Estimated by a model fitted to DFT

Calculations on tetragonal CuAl2(110) on hexagonal YCu5(10-10) with ML-r²SCAN+rVV10 yield a work of separation W_sep of 2.8 J m⁻².
Calculations on cubic Yb(100) on hexagonal Pm(0001) with ML-r²SCAN+rVV10 yield a work of separation W_sep of 1.7 J m⁻².
With ML-r²SCAN+rVV10, we obtain for orthorhombic TcP3(100) on tetragonal CuGaS2(103) a work of separation W_sep of 1.2 J m⁻².
With ML-r²SCAN+rVV10, we obtain for Fm-3m Al(100) on R-3m RbNdSe2(10-11) (remark: this method failed a lab check: work of separation) a work of separation W_sep of 0.5 J m⁻².
Calculations on hexagonal TaB2(0001) on perovskite YCrO3(110) with ML-r²SCAN+rVV10 (remark: this method failed a lab check: work of separation) yield a work of separation W_sep of 2.6 J m⁻².
With ML-r²SCAN+rVV10, we obtain for hexagonal Hf3Al3C5(0001) on tetragonal SnF4(001) (remark: this method failed a lab check: work of separation) a work of separation W_sep of 3.8 J m⁻².
With ML-r²SCAN+rVV10, we obtain for MoSi2-type OsAl2(001) on cubic Li2AgSb(100) a work of separation W_sep of 1.8 J m⁻².
Calculations on bcc V(100) on γ′-Cu3Al(001) with ML-r²SCAN+rVV10 yield a work of separation W_sep of 3.4 J m⁻².
Calculations on the Ni2B(101) (CuAl2 type)/Ti(0001) interface with ML-r²SCAN+rVV10 (remark: this method has passed no lab check, and failed one on pairs that react) yield a work of separation W_sep of 5.3 J m⁻².
Calculations on rhombohedral Ni3Se2(01-12) on cubic CsHgF3(100) with ML-r²SCAN+rVV10 (remark: this method failed a lab check: work of separation) yield a work of separation W_sep of 0.6 J m⁻².
With ML-r²SCAN+rVV10, we obtain for cubic Li2S(110) on cubic K2O(111) a work of separation W_sep of 0.3 J m⁻².
Calculations on tetragonal NbAs(001) on cubic RbI(100) with ML-r²SCAN+rVV10 (remark: this method failed a lab check: work of separation) yield a work of separation W_sep of 0.7 J m⁻².
With ML-r²SCAN+rVV10, we obtain for α-Al(111) on rhombohedral BaSnF6(01-12) (remark: this method failed a lab check: work of separation) a work of separation W_sep of 0.5 J m⁻².
Calculations on the LaAlO3(10−14) (rhombohedral perovskite type)/Y(0001) interface with ML-r²SCAN+rVV10 (remark: this method failed a lab check: a work of adhesion's change between two substrates) yield a work of separation W_sep of 2.1 J m⁻².
With ML-r²SCAN+rVV10, we obtain for perovskite Ti3AlN(111) on β-Mo2N(101) a work of separation W_sep of 4.5 J m⁻².
With ML-r²SCAN+rVV10, we obtain for cubic BaSnO3(100) on P-AuBr(001) a work of separation W_sep of 0.4 J m⁻².
Calculations on P63/mmc AlTi4N3(0001) on Pmc21 AlGaN2(100) [wurtzite (11-20)] with ML-r²SCAN+rVV10 (remark: this method failed a lab check: work of separation) yield a work of separation W_sep of 3.6 J m⁻².
With ML-r²SCAN+rVV10, we obtain for Pm-3n Nb3Ge(100) on P21/m Pt6Si5(001) a work of separation W_sep of 4 J m⁻².
With ML-r²SCAN+rVV10, we obtain for cubic TiPtGe(100) on rocksaline MgMoN2(10-12) a work of separation W_sep of 2.6 J m⁻².
Calculations on orthorhombic Nb2B3(010) on orthorhombic CoB(001) with ML-r²SCAN+rVV10 yield a work of separation W_sep of 4.7 J m⁻².
Calculations on R-3c RhF3(0001) on R-3c AlF3(0001) with ML-r²SCAN+rVV10 yield a work of separation W_sep of 0.8 J m⁻².
With ML-r²SCAN+rVV10, we obtain for C15 MgCu2(100) on hexagonal Cr2AlC(0001) a work of separation W_sep of 3.5 J m⁻².
With ML-r²SCAN+rVV10, we obtain for D88 Ti5Si3(0001) on WC-type ZrTe(10-10) a work of separation W_sep of 1.6 J m⁻².
Calculations on bcc Li(100) on cubic Ta3Al2C(100) with ML-r²SCAN+rVV10 yield a work of separation W_sep of 2.5 J m⁻².
With ML-r²SCAN+rVV10, we obtain for cubic Si(110) on monoclinic SrBi2O4(100) a work of separation W_sep of 0.4 J m⁻².
Calculations on the Ta2Si(101) (CuAl2 type)/Sr(111) interface with ML-r²SCAN+rVV10 (remark: this method has passed no lab check, and failed one on pairs that react) yield a work of separation W_sep of 1.8 J m⁻².
Calculations on β′-TaRu(101) on tetragonal Pr2O2Te(101) with ML-r²SCAN+rVV10 (remark: this method failed a lab check: work of separation) yield a work of separation W_sep of 1.5 J m⁻².
With ML-r²SCAN+rVV10, we obtain for Pnnm OsP2(010) on P3121 GeO2(10-10) a work of separation W_sep of 2.2 J m⁻².
Calculations on cubic FeNi3(111) on rhombohedral Sb(0001) with ML-r²SCAN+rVV10 yield a work of separation W_sep of 1.8 J m⁻².
Calculations on I-42d CuAlS2(110) on P21/m ZrSe3(001) with ML-r²SCAN+rVV10 yield a work of separation W_sep of 0.4 J m⁻².
Calculations on Cmcm HfTe5(010) on Fm-3m Fe3Si(111) with ML-r²SCAN+rVV10 yield a work of separation W_sep of 1.9 J m⁻².
Calculations on rhombohedral Bi2Se3(0001) on trigonal CaZn2As2(0001) with ML-r²SCAN+rVV10 yield a work of separation W_sep of 0.5 J m⁻².